* Hf2NiAs2 (P63/mmc): ML-r²SCAN optical reflectivity R at 650 nm 51.6 %
* Mg3Ni5P4 (Pm): ML-r²SCAN optical reflectivity R at 650 nm 45.4 %
* Sc5ZrAs6 (C2/m): ML-r2SCAN+rVV10 optical reflectivity R at 650 nm 40.9 %
* Ge4P5Zn (P4/mmm): ML-r²SCAN optical reflectivity R at 650 nm 42.5 %
* Ti2GaSi (Amm2): ML-r²SCAN optical reflectivity R at 650 nm 50.4 %
* CaZrCu2 (P4332): ML-r²SCAN optical reflectivity R at 650 nm 52.0 %
* As2Ir2AgCu5 (P4/mbm): ML-r²SCAN optical reflectivity R at 650 nm 57.9 %
* RuFe5Ga6 (Immm): ML-r²SCAN optical reflectivity R at 650 nm 54.5 %